{"compound": "Rb2Ba2O3", "space_group": "C222_1, #20", "method": "ML-r²SCAN", "high-frequency dielectric constant ε∞ (r2SCAN)": 3.47}
{"compound": "amorphous Ge0.8Ca0.2O/4H-SiC heterojunction", "method": "ML-r²SCAN with hybrid band edges", "remark": "a learned potential made the glass; this method failed a lab check", "electron injection barrier [eV]": -0.24}